Within ML-r2SCAN with HSE06 band edges, W at the Ta position in CoO6Sr2Ta (No. 225) (remark: further charges may be stable) is found to have a (+1/0) defect level above the top of the valence band of 3.19 eV.

Within ML-r2SCAN meta-GGA, amorphous Zr16Ti42Cu25P17 (remark: a learned potential made the glass) is found to have a gravimetric density of 5.86 g/cm3.

Within ML-r2SCAN meta-GGA, a (112) slab of CuMg2Zr (No. 139) is found to have a WF of 3.86 eV.

A (021) slab of Ge4MgO12Y2 (No. 67) was studied in ML-r2SCAN+rVV10, where its E_vac − E_VBM equals 6.78 eV.